* monoclinic W5C2 (C2/c, #15): ML-DFT (r2SCAN) ε2 at 1 eV excluding the intraband (Drude) term 47.3